Approximate values from a learned model for known or invented materials (not simulated directly):

ML-r2SCAN run on (100)-oriented monoclinic Ce2GeC2 surface (C2/c) finished: E_ads(O) from r2SCAN = -2.04 eV
an ML model of the study of adsorption in HSE06 (starting from r²SCAN+rVV10's structures) run on (010)-oriented orthorhombic Ni6Fe2DyAs3 surface (Ibca) finished: adsorption energy E_ads of CO calculated with the HSE06 hybrid functional = -1.79 eV
ML-BEEF-vdW, on RPBE's structures run on (11-28)-oriented hexagonal PbPd surface (P6_3/mmc) finished: energy of adsorption E_ad of hydrogen at the BEEF-vdW level = 0.01 eV
ML-RPBE run on (100)-oriented cubic niobium-germanium surface (Pm-3n) finished: DFT-RPBE adsorption energy E_ads of H = -0.86 eV
ML-RPBE run on (211)-oriented orthorhombic LaAl3Se6 surface (Pnma) finished: ΔE_ads(CO) at the RPBE level = -0.43 eV
an ML model of the study of adsorption in HSE06 (starting from r²SCAN's structures) run on Y2AlFe2F15 (R-3c), (10-110) surface finished: adsorption energy E_ads of CO calculated with the HSE06 hybrid functional = -0.60 eV
ML-r2SCAN run on (111)-oriented cubic Cu6LiO8 surface (Fm-3m) finished: E_ads(O) from r2SCAN = 3.02 eV
ML-RPBE run on (010)-oriented triclinic Ag5Cu3Co3O13 surface (P1) finished: ΔE_ads(CH3) at the RPBE level = -0.13 eV
an ML model of the study of adsorption in HSE06 (starting from r²SCAN's structures) run on (101)-oriented tetragonal ZnCuAgGeTe4 surface (I-4) finished: E_ad of S using HSE06 = 0.24 eV
an ML model of the study of adsorption in HSE06 (starting from r²SCAN's structures) run on (100)-oriented monoclinic Nb6Si2GeO21 surface (C2/c) finished: E_ad of F using HSE06 = 1.44 eV
an ML model of the study of adsorption in HSE06+D4 (starting from r²SCAN's structures) run on (010)-oriented orthorhombic NbSc3C4 surface (Cmmm) finished: energy of adsorption of hydrogen from D4-corrected HSE06 = -1.44 eV
ML-RPBE run on Ba2FeTaO6 (Fm-3m), (100) surface finished: DFT-RPBE adsorption energy E_ads of H = -0.18 eV
ML-r2SCAN run on (001)-oriented monoclinic Nb16La7C32 surface (Pm) finished: *OH adsorption energy ΔE from r2SCAN = -1.76 eV
ML-RPBE run on (110)-oriented cubic Ti4InS8 surface (F-43m) finished: DFT-RPBE adsorption energy E_ads of O = -0.29 eV
an ML model of the study of adsorption in HSE06 (starting from r²SCAN's structures) run on (112)-oriented tetragonal Fe2HoB2 surface (I4/mmm) finished: E_ad of S using HSE06 = -2.57 eV
ML-r2SCAN run on CaHfO3 (R-3c), (11-20) surface finished: E_ads(H) from r2SCAN = 0.83 eV
an ML model of the study of adsorption in HSE06 (starting from r²SCAN's structures) run on (100)-oriented orthorhombic NiSc2Si6 surface (Cmmm) finished: E_ad of H using HSE06 = -0.64 eV
ML-r2SCAN run on (201)-oriented tetragonal InPd2Y2 surface (P4/mbm) finished: *CO adsorption energy ΔE from r2SCAN = -1.35 eV
ML-r2SCAN run on (01-12)-oriented rhombohedral FeMnO2 surface (R-3m) finished: E_ads(H) from r2SCAN = 0.09 eV
ML-RPBE run on (001)-oriented monoclinic PdNb6Ti6C8S8 surface (C2/m) finished: DFT-RPBE adsorption energy E_ads of O = 1.99 eV
an ML model of the study of adsorption in HSE06+D4 (starting from r²SCAN's structures) run on Ti3ZrS (C2/m), (001) surface finished: energy of adsorption of hydrogen from D4-corrected HSE06 = -1.51 eV
ML-RPBE run on CrSb (P-6m2), (0001) surface finished: DFT-RPBE adsorption energy E_ads of O = -1.02 eV
an ML model of the study of adsorption in HSE06 (starting from r²SCAN's structures) run on (20-21)-oriented hexagonal OsRuB4 surface (P-6m2) finished: E_ad of H using HSE06 = -0.94 eV
an ML model of the study of adsorption in HSE06 (starting from r²SCAN's structures) run on (101)-oriented orthorhombic RhTaGe surface (Pnma) finished: E_ad of H using HSE06 = -0.99 eV
an ML model of the study of adsorption in HSE06 (starting from r²SCAN's structures) run on (211)-oriented tetragonal diiron boride surface (I4/mcm) finished: adsorption energy E_ads of CO calculated with the HSE06 hybrid functional = -1.87 eV
ML-r2SCAN run on (10-12)-oriented hexagonal SnTa2C surface (P6_3/mmc) finished: E_ads(H) from r2SCAN = -0.98 eV
ML-RPBE run on (10-13)-oriented trigonal Pd7Cr3Ta2 surface (P-3m1) finished: DFT-RPBE adsorption energy E_ads of C = 1.93 eV
an ML model of the study of adsorption in HSE06 (starting from r²SCAN's structures) run on (11-20)-oriented hexagonal Cr16B4C9N3 surface (P6_3/mmc) finished: adsorption energy E_ads of OH calculated with the HSE06 hybrid functional = -1.33 eV
ML-r2SCAN run on (221)-oriented orthorhombic Al5Y3 surface (Cmmm) finished: E_ads(O) from r2SCAN = -2.95 eV
ML-BEEF-vdW, on RPBE's structures run on (110)-oriented cubic indium(III) phosphide surface (F-43m) finished: energy of adsorption E_ad of hydrogen at the BEEF-vdW level = 0.42 eV
ML-BEEF-vdW, on RPBE's structures run on PdPt5P (P4/mmm), (113) surface finished: energy of adsorption E_ad of nitrogen at the BEEF-vdW level = 0.06 eV
ML-RPBE run on (112)-oriented orthorhombic PtPd2V2 surface (Cmmm) finished: ΔE_ads(CO) at the RPBE level = -1.61 eV